Learned estimates of DFT results for real and hypothetical materials (not first-principles results):

junction between In0.6875Al0.1875Ga0.125P and aluminum antimonide, (110) orientation, at the in-plane lattice constant of MgSe0.1875Te0.8125
functional: ML-HSE06 + SOC
remark: this method failed a lab check
VBO (In0.6875Al0.1875Ga0.125P relative to AlSb): -0.38 eV

junction between InxGa1−xAs (x = 0.5625) and In0.9375Al0.0625As0.5P0.5, (001) orientation, at the in-plane lattice constant of GaSb
functional: ML-HSE06 + SOC
remark: this method failed a lab check
VBO (In0.5625Ga0.4375As relative to In0.9375Al0.0625As0.5P0.5): 0.26 eV

junction between germanium and ZnS1−xSex (x = 0.375), (001) orientation, at the in-plane lattice constant of Si0.375Ge0.625
functional: ML-HSE06 + SOC
remark: this method failed a lab check
VBO (Ge relative to ZnS0.625Se0.375): 1.78 eV

junction between In0.0625Ga0.9375As0.1875P0.8125 and ZnxCd1−xS (x = 0.625), (001) orientation, at the in-plane lattice constant of GaAs
functional: ML-HSE06 + SOC
remark: this method failed a lab check
VBO (In0.0625Ga0.9375As0.1875P0.8125 relative to Zn0.625Cd0.375S): 1.16 eV

junction between InxGa1−xAs (x = 0.375) and InAs1−xPx (x = 0.3125), (110) orientation, at the in-plane lattice constant of InP
functional: ML-HSE06 + SOC
remark: this method failed a lab check
VBO (In0.375Ga0.625As relative to InAs0.6875P0.3125): 0.02 eV

junction between In0.1875Ga0.8125P0.9375Sb0.0625 and In0.125Ga0.875As0.5625P0.4375, (001) orientation, at the in-plane lattice constant of GaP
functional: ML-HSE06 + SOC
remark: this method failed a lab check
VBO (In0.1875Ga0.8125P0.9375Sb0.0625 relative to In0.125Ga0.875As0.5625P0.4375): -0.14 eV

junction between In0.1875Ga0.8125As0.1875Sb0.8125 and In0.4375Al0.5625As0.5P0.5, (001) orientation, at the in-plane lattice constant of In0.75Al0.25As
functional: ML-HSE06 + SOC
remark: this method failed a lab check
VBO (In0.1875Ga0.8125As0.1875Sb0.8125 relative to In0.4375Al0.5625As0.5P0.5): 0.99 eV

junction between In0.25Al0.4375Ga0.3125Sb and aluminum antimonide, (001) orientation, at the in-plane lattice constant of GaSb
functional: ML-HSE06 + SOC
remark: this method failed a lab check
VBO (In0.25Al0.4375Ga0.3125Sb relative to AlSb): 0.34 eV

junction between Hg0.625Zn0.1875Cd0.1875S0.125Se0.875 and GaAs0.125P0.0625Sb0.8125, (110) orientation, at the in-plane lattice constant of Zn0.125Mg0.875Se
functional: ML-HSE06 + SOC
remark: this method failed a lab check
VBO (Hg0.625Zn0.1875Cd0.1875S0.125Se0.875 relative to GaAs0.125P0.0625Sb0.8125): -0.89 eV

In0.5625Ga0.4375As0.8125Sb0.1875/Al0.9375Ga0.0625As0.8125Sb0.1875 on InP(001)
functional: ML-HSE06 + SOC
remark: this method failed a lab check
VBO (In0.5625Ga0.4375As0.8125Sb0.1875 relative to Al0.9375Ga0.0625As0.8125Sb0.1875): 0.46 eV

junction between In0.9375Al0.0625As0.875Sb0.125 and InxAl1−xAs (x = 0.5), (001) orientation, at the in-plane lattice constant of AlAs0.5625Sb0.4375
functional: ML-HSE06 + SOC
remark: this method failed a lab check
VBO (In0.9375Al0.0625As0.875Sb0.125 relative to In0.5Al0.5As): 0.55 eV

junction between indium phosphide and In0.4375Al0.5625As0.375P0.625, (001) orientation, at the in-plane lattice constant of InP
functional: ML-HSE06 + SOC
remark: this method failed a lab check
VBO (InP relative to In0.4375Al0.5625As0.375P0.625): -0.02 eV